Estimated by a model fitted to DFT

Within ML-r2SCAN+rVV10, Ce(111) on SiC(110) (zinc blende structure) (remark: this method failed its lab check) is found to have a work of separation of 3.27 J/m².